Machine-learning estimates for possibly hypothetical materials (not calculations):

When monoclinic InHg2RbS4 in Pm is calculated with ML-r2SCAN, without spin-orbit coupling, over all directions, the average electron effective mass is 0.254 m0.

We ran ML-HSE06 with spin–orbit coupling on ZnMgTe (43.75% Zn)/Zn0.375Cd0.25Mg0.375Se0.9375Te0.0625, strained to ZnTe (001) (remark: this method failed a lab check) and found that its conduction band offset E_c(Zn0.375Cd0.25Mg0.375Se0.9375Te0.0625) − E_c(Zn0.4375Mg0.5625Te) is -0.97 eV.

We ran ML-r2SCAN on amorphous Hf20Te39S26Se15 (remark: a learned potential made the glass) and found that its low-frequency dielectric constant is 21.2.

We ran an ML model of a dielectric-dependent hybrid with spin–orbit coupling on β-Al0.5In0.25Ga1.25O3/β-AlIn0.5Ga0.5O3, strained to β-Al1.5Ga0.5O3 (−201) (remark: this method failed a lab check) and found that its valence band offset E_v(β-Al0.5In0.25Ga1.25O3) − E_v(β-AlIn0.5Ga0.5O3) is -0.09 eV.